Estimated by a model fitted to DFT

Calculations on a magnesium–oxygen divacancy (V_{Mg}–V_{O}) in MgO with ML-DFT-HSE06 yield an association energy for V_{Mg} (q = -2) + V_{O} (q = +2) -> (V_{Mg}-V_{O}) (q = 0) (positive means attraction) of 2.51 eV.
With estimated DFT-HSE06, we obtain for Sb on B's site next to interstitial C in BN (F-43m) an association energy for Sb_{B} (q = 0) + C_{i} (q = -2) -> (Sb_{B}-C_{i}) (q = -2) (positive means attraction) of 2.35 eV.